| compound | symmetry | system | method | remark | result |
|---|---|---|---|---|---|
| monoclinic Sc2Al2Cu2TeSe6 | C2/c | - | ML-r2SCAN+rVV10 | - | shear modulus 24.4 GPa |
| monoclinic CuCoF8 | C2/c | - | ML-r2SCAN meta-GGA | - | mean electron effective mass 4.0 m_e |
| rhombohedral La6Mg2Hg | R-3 | (01-12)-oriented surface | ML-r2SCAN meta-GGA | - | surface energy 0.77 J/m2 |
| tetragonal BeAl2SnSb4 | I-42m | - | ML-r2SCAN meta-GGA | - | bulk modulus 54 GPa |
| cubic LaMg16Al12 | I-43m | - | ML-r2SCAN meta-GGA | - | formation energy -0.05 eV/atom |
| In0.5625Ga0.4375As0.3125P0.6875/In0.1875Ga0.8125As0.3125P0.6875, (110) orientation, at the in-plane lattice constant of Si | - | - | ML-HSE06 with spin–orbit coupling | this method failed a lab check | electron barrier from the first layer into the second 0.28 eV |
| tetragonal YScMg4Zn2 | P-4m2 | - | ML-r2SCAN meta-GGA | - | plasma frequency 4.23 eV |
| hexagonal BaNb3S6 | P-62m | Nb–Ba antisite pair, charge: 0 | ML-r2SCAN meta-GGA | - | energy to exchange two nearby atoms 5.80 eV |
| Cr3Nb on top of a-SiO2 | - | - | ML-r2SCAN meta-GGA | a learned potential made the glass | unrelaxed work of separation 1.96 J/m² |
| monoclinic Rb2Mn2O5 | C2 | - | ML-r2SCAN meta-GGA | - | shear modulus 18.7 GPa |
| orthorhombic DyO(AsO3) | Aem2 | (1 0 0)-oriented surface | ML-r2SCAN meta-GGA | - | surface energy 0.73 J/m2 |
| tetragonal Ga9Sb3Te10Ru6 | P-4m2 | - | ML-r2SCAN meta-GGA | - | predicted band gap 0.38 eV |